Machine-learning estimates, not calculations

compound; space group; system; method; remark; result
zinc-blende InP; F-43m; interstitial F atom directly beside a single As atom replacing P; ML-predicted HSE06; shallow levels aren't counted; position of the +1/-1 level above the VBM 0.35 eV
beta-Si3N4; -; Br at a N site next to a vacancy on the Si site; ML-HSE06; -; binding energy of the neutral pair 9.25 eV
β-Ga2O3; -; B_Ga-Li_i pair; ML-estimated HSE06; shallow levels aren't counted; +2/+1 level relative to the VBM 0.24 eV
4H-SiC; -; Cl_C substitutional defect adjacent to one N atom in place of a host C atom; ML-HSE06; -; binding energy evaluated at the conduction band's bottom 0.82 eV